{"formula": "YScAl₂O₆", "sg": "Pmn2₁", "xc": "ML-r2SCAN meta-GGA", "integrated intensity of the strongest infrared absorption band [km/mol]": 1135}
{"formula": "MgCdSi₂As₄", "sg": "I-4", "xc": "ML-r2SCAN meta-GGA", "maximum shear piezoelectric coefficient d [pC/N]": 2.9}
{"formula": "PbTa₆C₃S₆", "sg": "C2/m", "xc": "ML-r2SCAN meta-GGA", "elastic constant C66 [GPa]": 77}
{"formula": "DyAgTe₂", "sg": "P-42₁m", "xc": "ML-r2SCAN+rVV10", "remark": "4f levels left out", "estimated volume deformation potential of the minimum direct band gap [eV]": 1.1}
{"formula": "CoRhZnAg", "sg": "Pmmm", "xc": "ML-r2SCAN meta-GGA", "bare conduction-electron plasma energy Ep [eV]": 5.1}
{"formula": "P-43n Ag3PO4(110) on P41212 SiO2(001)", "xc": "ML-r2SCAN+rVV10 with HSE06 band edges", "conduction band offset Ec(film) − Ec(substrate) [eV]": -3.5}
{"formula": "CaPt4Sn2", "sg": "P42/mnm", "xc": "ML-r2SCAN meta-GGA", "localized surface plasmon resonance quality factor −ε1/ε2 at 633 nm": 0.2}
{"formula": "Ru₂ZnSi₂", "sg": "P4/mbm", "xc": "ML-r2SCAN meta-GGA", "Debye characteristic temperature [K]": 453}